Machine-learning estimates.

* rhombohedral Re₃CN in #160: ML-r2SCAN predicted band gap 0.00 eV
* tetragonal La₂Pt₄AuSi₃ (lanthanum platinum gold silicide) in #115: ML-r2SCAN predicted band gap 0.00 eV
* orthorhombic BiGaO₄B in #62: ML-r2SCAN predicted band gap 1.41 eV
* monoclinic GaHf₂O₄ (gallium hafnium oxide) in #7: ML-r2SCAN predicted band gap 0.00 eV
* hexagonal Na₆B₇NO₁₅ in #188: ML-r2SCAN predicted band gap 2.50 eV
* Rb8AuI3Cl4 in I422: ML-r2SCAN+rVV10 predicted band gap 3.97 eV
* triclinic Ba₄LiGe₂ON₅ in #2: ML-r2SCAN predicted band gap 2.27 eV
* monoclinic BaY₄W₃O₁₅ (barium yttrium tungsten oxide) in #14: ML-r2SCAN predicted band gap 0.70 eV